Estimates for ideal, clean interfaces

When ZrTe$_{3}$ (001) [P2$_{1}$/m] on Bi (0001) [R-3m] is calculated with ML-r2SCAN+rVV10, the work of separation is 0.4 J/m².